{"formula": "Si0.6Ge0.4O2 on top of GaAs", "xc": "ML-r2SCAN with hybrid band edges", "remark": "a learned potential made the glass; this method failed a lab check", "conduction-edge offset (insulator minus the semiconductor) [eV]": 2.47}
{"formula": "trigonal CuGeO3", "sg": "P-31m", "case": "neutral oxygen-site vacancy (V(O)), oxygen chemical potential at its upper limit", "xc": "ML-r2SCAN+rVV10", "formation energy [eV]": 3.41}